Surrogate-model predictions

With surrogate r2SCAN+rVV10, we obtain for R-3 MgTiO3(0001) on P-3m1 Pd3P2S8(0001) a work of interfacial separation of 0.16 J m-2.

With surrogate r2SCAN+rVV10, we obtain for cubic SrF2(110) covered by hexagonal NbSi2(10-10) (remark: this method failed a lab check: work of separation) a work of interfacial separation of 0.89 J m-2.

With surrogate r2SCAN+rVV10, we obtain for monoclinic Pt6Si5(001) covered by tetragonal Co2B(110) a work of interfacial separation of 4.73 J m-2.

With surrogate r2SCAN+rVV10, we obtain for cubic Laves phase ZrW2(111) covered by cubic ZrIr3(111) a work of interfacial separation of 5.83 J m-2.

With surrogate r2SCAN+rVV10, we obtain for tetragonal Pd4Se(110) covered by orthorhombic IrGe(011) a work of interfacial separation of 3.1 J m-2.

Calculations on Pm-3m PdCu3(111) on Cmcm HfGe2(010) with surrogate r2SCAN+rVV10 yield a work of interfacial separation of 3.06 J m-2.

Calculations on Ca(001) on top of LiYF4(112) (scheelite structure) with surrogate r2SCAN+rVV10 (remark: this method failed a lab check: a work of adhesion's change between two substrates) yield a work of separation (WoS) of 0.64 J m-2.

With surrogate r2SCAN+rVV10, we obtain for orthorhombic YSi(010) covered by fcc Ac(111) a work of interfacial separation of 1.52 J m-2.

Calculations on Pm-3m HfIr3(110) on Pnma SrSnO3(001) with surrogate r2SCAN+rVV10 (remark: this method failed a lab check: work of separation) yield a work of interfacial separation of 2.8 J m-2.

With surrogate r2SCAN+rVV10, we obtain for face-centered cubic Ni(100) covered by CsCl-type PrCd(100) a work of interfacial separation of 3.56 J m-2.

Calculations on tetragonal TiSb2(101) covered by fcc Rh(100) with surrogate r2SCAN+rVV10 yield a work of interfacial separation of 4.07 J m-2.

With surrogate r2SCAN+rVV10, we obtain for Fm-3m PtIn2(111) on R-3m RbLaO2(0001) (remark: this method failed a lab check: work of separation) a work of interfacial separation of 0.32 J m-2.